Approximate values from a learned model

Compound; Symmetry; Functional; B/G
ZrSn2SiO8; I-42m; ML-r²SCAN; 2.77
Y2Ni4Ge3Th; P-4m2; ML-r²SCAN; 2.79
CuCo2Ba2; C2/c; ML-r²SCAN; 2.47
ZnNi4Al3; P4/mmm; ML-r²SCAN; 2.50
Al5MnY; P4/mmm; ML-r²SCAN; 1.27
CuAu2; I4/mcm; ML-r²SCAN; 5.68
Mn6TiSi6; P6/mmm; ML-r²SCAN; 1.36
Ru3Ca4; I-43m; ML-r²SCAN; 2.27
Ac2H4O2N2; P21/c; ML-r2SCAN+rVV10; 2.26
Cs6SeF12; C2/m; ML-r²SCAN; 3.02
ScFeBi2O6; Pc; ML-r2SCAN+U; 2.13
Nb2TiCu; P4/mmm; ML-r²SCAN; 4.47
Y5IrTe4; I4/mmm; ML-r2SCAN+rVV10; 1.80
TcTi7Sc3N10; P6322; ML-r²SCAN; 1.43
RhNdC3; I4mm; ML-r²SCAN; 2.49
NiWSc2; Fm-3m; ML-r²SCAN; 2.27
Rh3Ir2In13Y6Li18; Pmm2; ML-r²SCAN; 1.70
AlTaRu2; Fm-3m; ML-r²SCAN; 1.76
YSc2Mn3Cu3Sb3; F-43m; ML-r²SCAN; 2.04
C9H3Zn2FO6; C2/c; ML-r2SCAN+rVV10; 2.61
CaOs2BP; I4mm; ML-r²SCAN; 1.68
Zr7In2S9; Fm-3m; ML-r²SCAN; 2.34
ZnLa3Co8P8; P4/mmm; ML-r²SCAN; 1.84
AuCu2Pd9; P4/mmm; ML-r²SCAN; 3.55
AuRh2Sr6; P-3; ML-r²SCAN; 2.39
InScMnS3; Pnma; ML-r²SCAN; 1.63
Y2Al3Sn4; Cmce; ML-r²SCAN; 2.42
Rb4CoBi2Cl12; P1; ML-r2SCAN+rVV10; 2.21
AuSc3Si5; P-62m; ML-r²SCAN; 1.89
MoAg4O5; I4/m; ML-r²SCAN; 4.46
TiPd6Sb; P4/mmm; ML-r²SCAN; 2.77
ZnAlCa4; I4/mmm; ML-r²SCAN; 1.44